Machine-learning estimates, not calculations

At the ML-HSE06 level, a defect pair of a C antisite on the Si site and a vanadium interstitial defect in 4H-SiC shows an Eb for (C(Si)–vanadium(i))^{2+} from C(Si)^{0} + vanadium(i)^{2+} (positive = bound) of 1.86 eV.